Surrogate-model predictions

When Ru migration by the interstitial mechanism in ZrO2 in P21/c (monoclinic, charge +2) is calculated with estimated r2SCAN, the migration barrier is 3.47 eV.